Estimates from a network trained on simulations for possibly hypothetical materials (not calculations).

Q: What does ML-r²SCAN give for CaTeO4 (Cmmm)?
A: The E_CB2 − E_CB1 is 3.8 eV.

Q: What does ML-r2SCAN+rVV10 give for InGeAs (Imm2)?
A: The E_CB2 − E_CB1 is 1.0 eV.

Q: What does ML-r2SCAN+rVV10 give for Li2Ca2Mg6BN7 (P1)?
A: The E_CB2 − E_CB1 is 1.0 eV.

Task: estimate the ML-r2SCAN+rVV10 result for Ag2MgGeTe4 (I-42m).
Answer: E_CB2 − E_CB1 1.7 eV

Task: estimate the ML-r2SCAN+rVV10 result for Rb2Ag3H17C12Br4O11 (Cc).
Answer: E_CB2 − E_CB1 0.0 eV

Q: What does ML-r2SCAN+rVV10 give for K5SbO (Immm)?
A: The E_CB2 − E_CB1 is 1.3 eV.

Q: What does ML-r2SCAN+rVV10 give for Y2Cl3 (C2/m)?
A: The E_CB2 − E_CB1 is 0.3 eV.

Task: estimate the ML-r²SCAN result for B8O (Pm).
Answer: E_CB2 − E_CB1 0.7 eV

Q: What does ML-r2SCAN+rVV10 give for SiCl2H2 (P-1)?
A: The E_CB2 − E_CB1 is 0.3 eV.

Q: What does ML-r2SCAN+rVV10 give for KLuGeSe3 (P21/m)?
A: The E_CB2 − E_CB1 is 0.7 eV.

Q: What does ML-r2SCAN+rVV10 give for S9H10O2 (P21/c)?
A: The E_CB2 − E_CB1 is 0.0 eV.

Task: estimate the ML-r2SCAN+rVV10 result for LiBrF2 (R-3m).
Answer: E_CB2 − E_CB1 4.1 eV

Q: What does ML-r2SCAN+rVV10 give for Ho3O4Cl (Cmcm)?
A: The E_CB2 − E_CB1 is 0.6 eV.

Task: estimate the ML-r2SCAN+rVV10 result for BaSb2F12 (P-1).
Answer: E_CB2 − E_CB1 0.8 eV

Task: estimate the ML-r2SCAN+rVV10 result for C16H8O4Bi4 (P-1).
Answer: E_CB2 − E_CB1 0.3 eV

Task: estimate the ML-r²SCAN result for K3Rb2NaNb2O8 (I-42m).
Answer: E_CB2 − E_CB1 0.9 eV

Q: What does ML-r²SCAN give for ScAs5O14 (P21)?
A: The E_CB2 − E_CB1 is 0.8 eV.

Task: estimate the ML-r²SCAN result for Mg2YSbO6 (R3).
Answer: E_CB2 − E_CB1 2.6 eV

Q: What does ML-r²SCAN give for La3PdIn5O14 (P321)?
A: The E_CB2 − E_CB1 is 0.0 eV.

Task: estimate the ML-r²SCAN result for Ba2Pr(BO3)2Cl (P21/m).
Answer: E_CB2 − E_CB1 0.2 eV

Task: estimate the ML-r2SCAN+rVV10 result for Ti2SiGeO2F12 (P21).
Answer: E_CB2 − E_CB1 0.0 eV

Q: What does ML-r²SCAN give for CaSiGeO5 (P1)?
A: The E_CB2 − E_CB1 is 2.4 eV.

Task: estimate the ML-r2SCAN+rVV10 result for C3H9Br2N5 (P-1).
Answer: E_CB2 − E_CB1 0.1 eV

Task: estimate the ML-r2SCAN+rVV10 result for Rb2NaTaS4 (P-1).
Answer: E_CB2 − E_CB1 0.1 eV